According to ML-r2SCAN+U, AmNiF5 (space group C2/c) has an electron effective mass of 20.2 m_e.

At the ML-r²SCAN level, Nd5Co12B20Pd8 (space group Cm) shows a B_0 of 196 GPa.

According to ML-r2SCAN on a learned potential's paths, Mg migration by the vacancy mechanism in Mg3MoN4 (space group Pmn21) (charge: 2, path: the easiest) has a migration barrier of 1.23 eV.

According to ML-HSE06+D3, CdN2·H2O (space group P-1) has a predicted band gap of 4.01 eV.